Machine-learning estimates, not calculations

According to ML-estimated r²SCAN+rVV10, cubic SrTl(110) covered by orthorhombic IrSi(011) has a work of separation of 2.22 J/m².

At the ML-estimated r²SCAN+rVV10 level, tetragonal Sn(110) covered by hexagonal YCu5(0001) shows a work of separation of 2.33 J/m².